Machine-learning estimates, not calculations

- film of Co(0001) on B-terminated Ta2B(001): estimated r2SCAN+rVV10 (remark: this method has passed no lab check, and failed one on pairs that react) work of separation 4.83 J/m²
- film of Sn(100) on Si2N2O(110): estimated r2SCAN+rVV10 (remark: this method failed its lab check) work of separation 1.08 J/m²